README: all listed values are machine-learned estimates of what the stated method would give and should not be cited as calculations or measurements. Some random noise has been added.

For Au(111) bonded to SnO2(101) (rutile structure) with 3.7 C atoms per square nanometre in between (remark: this method failed a lab check: a work of adhesion's change between two substrates), we find the ML-estimated r2SCAN+rVV10 work of separation (relaxed, with the impurity staying on whichever surface gives the lower energy) to be 0.4 J/m2.
For an overlayer of Ni(001) on RuO2(110) (rutile structure) with Al at 3/4 monolayer coverage at the buried interface (remark: not checked against measurements), the ML-estimated r2SCAN relaxed work of separation (impurity left on the energetically preferred surface) is 3.41 J/m2.
For the Tl(0001)-on-TaN-ended TaN(11-21) (ε-TaN structure) interface carrying 13.3 atoms/nm² of H (remark: not checked against measurements), we find the ML-estimated r2SCAN relaxed work of separation to be about 0.2 J/m2.
Note that the ML-estimated r2SCAN+rVV10 relaxed work of separation for the Cu3Au(111)/Co-ended FeSi-type CoSi(111) interface with 7.0e14 atoms/cm² of H (remark: this method has passed no lab check, and failed one on pairs that react) is about 2.00 J/m².
In this work, the work of adhesion (energy per area to part the interface into relaxed surfaces, leaving the impurity where the energy is lower) for Rh(001) on rhombohedral perovskite-type LaAlO3(10-10) with 8.6e14 atoms/cm² of Cl between them (remark: this method failed a lab check: a work of adhesion's change between two substrates) at the ML-estimated r2SCAN+rVV10 level is about 0.6 J/m².
With exchange and correlation described by ML-estimated r2SCAN+rVV10, the relaxed separation energy per unit area for the W(110)/V-ended V3Si(001) (A15 structure) interface after the addition of 1.4e15 atoms/cm² of H (remark: this method has passed no lab check, and failed one on pairs that react) is 3.3 J/m2.
Question: For Pt(111) deposited over Al at 12.3 atoms per nm² on rock salt-type LiCl(110) (remark: this method failed a lab check: a work of adhesion's change between two substrates), what is the interfacial work of separation (both surfaces relaxed, impurity retained by the one that binds it more strongly) in ML-estimated r2SCAN+rVV10? Answer: 0.6 J/m2.
[ML-estimated r2SCAN+rVV10] The relaxed adhesion energy (work per area to split the interface, minimized over which surface keeps the impurity) for IrO2(100) (rutile structure) coated with Au(001), with Cl at an areal density of 10.6 nm^-2 at the boundary (remark: this method has passed no lab check, and failed one on pairs that react) is 1.93 J/m2.
The table lists the ML-estimated r2SCAN+rVV10 relaxed separation work (lower of the values for leaving the impurity on the film or on the substrate) for B-ended aluminium diboride-type TaB2(0001) coated with In(101), with H at 0.38 monolayer coverage at the boundary (remark: this method has passed no lab check, and failed one on pairs that react) as 1.5 J/m².
Result for Bi(0001) deposited over O at a coverage of 0.57 ML on Sc-ended aluminium diboride-type ScB2(0001) (remark: this method has passed no lab check, and failed one on pairs that react), ML-estimated r2SCAN+rVV10 level, relaxed work of separation (impurity left on the energetically preferred surface): about 0.77 J/m².
As for the Ir(111)/delafossite-type PtCoO2(01-12) interface with Al impurities at 7.2e14 cm⁻² (remark: not checked against measurements), the impurity-modified work of separation with ML-estimated r2SCAN comes out at about 2.8 J/m2.
The entry for a layer of Pt(111) on a substrate of orthorhombic perovskite-type LaInO3(001) with 7.2 atoms of N per square nanometre sandwiched between them (remark: not checked against measurements) records the ML-estimated r2SCAN impurity-modified work of separation as 0.19 J/m2.
